Estimates, from a fitted model

For each compound: ML-estimated second-order elastic constant C12 [GPa]; ML-estimated average volume per atom [Å³]; ML-estimated formation enthalpy [eV/atom]; ML-estimated Debye temperature θ_D [K]
DySeF 52 20.6 -3.13 277
LiP3 15 19.75 -0.35 382
K3GdBr6 10 35.7 -2.10 149
RbBaF3 22 22.0 -3.64 245
Hf0.85La0.15Sb1.97 53 25.0 -0.64 253
SiHgI6 9 40.5 -0.38 97.9
Br3Cl5K3Nb 10 29.7 -1.78 159
AgO2 80 12.13 0.08 308
Li6VO5Cl (F-43m) 41 11.52 -2.34 540
Bi2Ti2Te7 19 29.7 -0.49 163
LiCa2ReO6 72 11.39 -2.55 446
Zn0.87Pt0.13 74 14.65 -0.27 296
Li2BiAgCl6 (Fm-3m) 25 23.7 -1.33 180
Li3S 19 14.61 -1.20 550
Lu3Pd4 90 19.26 -0.97 212
P0.08V0.92O1.01 110 9.83 -2.32 615
CuPd4 170 14.25 -0.05 289
SrSi6H6O10 16 13.02 -2.15 393
F6Se 3.4 14.77 -1.62 152
ZrCa3I2F8 24 19.53 -3.63 260
Ba3MgV2O9 66 14.41 -3.07 404
ordered K0.5Rb0.5Br 6.0 38.7 -2.03 149
Cs3Eu2CdF9 27 20.6 -3.34 233
LiYTe2 20 28.6 -1.49 213